Estimates for ideal, clean interfaces

Formula, Theory, Work of separation [J/m²]
monoclinic LaNbO4 (110) grown on zircon-type NbBO4 (110), ML-estimated r2SCAN+rVV10, 0.69